Estimates, from a fitted model

compound | ML-estimated heat of formation [eV/atom]
NaSi4: -0.03
cubic InLi3N2 (Ia-3): -0.49
CuGe: 0.00
DyCu4.3Ga7.7: -0.27
tetragonal Al4Ca (I4/mmm): -0.23
Sc1.85Y0.15C3.025: -0.48
Ti0.9894Si0.0306S2: -1.43
TiGaEu2: -0.32